Compound & Space group & Theory & Predicted VBM–CBM gap [eV] \\
\hline
PdPb2Sn & Cmcm & ML-DFT (r2SCAN) & 0.00 \\
Cs4ZnSn3F14 & P63mc & ML-DFT (r2SCAN) & 4.00 \\
Li2Ta5Ru3Ir3Al2Sn3 & Imm2 & ML-DFT (r2SCAN) & 0.82 \\
ZnMo3B8 & R-3 & ML-DFT (r2SCAN) & 0.00 \\
LaPdSe3 & Pnma & ML-DFT (r2SCAN) & 0.00 \\
Hf4ScBiTe4Se4 & Cmmm & ML-r2SCAN+rVV10 & 0.00 \\
KCd5Te14 & P21/m & ML-r2SCAN+rVV10 & 0.00 \\
CrVS4 & Imma & ML-r2SCAN+U & 0.00 \\
Ta4Ti5MnC7 & Cmcm & ML-DFT (r2SCAN) & 0.00 \\
Cs2LuScS4 & P-3m1 & ML-r2SCAN+rVV10 & 2.18 \\
Ba4GaSiAu2 & F-43m & ML-DFT (r2SCAN) & 0.00 \\
MgZnY & Pnma & ML-DFT (r2SCAN) & 0.00 \\